# Approximate values from a learned model for real and hypothetical materials

Ag₂WS₄ (#121), W self-interstitial by ML-r²SCAN+rVV10 with HSE06 band edges (remark: further charges may be stable) → transition level above valence band (0/-1) 1.78 eV
amorphous Ta-O-N (N/(N+O) = 0.3) by ML-r2SCAN (remark: a learned potential made the glass) → static dielectric constant 23.7
Na₃Ca₂NdMgTl₂O₉ (#11) by ML-r2SCAN → shear modulus 50 GPa
MnAs (#123), (100) surface by ML-r2SCAN → surface energy 0.77 J/m²
amorphous Sb95Mg5 oxide by ML-r2SCAN (remark: a learned potential made the glass) → estimated gap with tail states 2.34 eV
NbIr₂Pd (#123) by ML-r2SCAN → formation energy -0.49 eV per atom
Li2MgSe2 (P63/mmc) by ML-r2SCAN → shear modulus 26.5 GPa
vanadium nitride (100)/WSSe monolayer (S side down) contact by ML-r²SCAN+rVV10 → unrelaxed work of separation 0.60 J/m²
BaCuZn (P-6m2) by ML-r2SCAN → bulk modulus 37.2 GPa
LaMoN₃ (#159) by ML-DD-RSH-CAM with spin-orbit coupling → estimated band gap 2.12 eV
cadmium(0001) on a fluorite-structured strontium fluoride (111) substrate by ML-r²SCAN+rVV10 with HSE06 band edges → electron barrier 3.25 eV
SrCa₂La₂O₆ (#14) by ML-r²SCAN+rVV10 → formation energy -3.36 eV per atom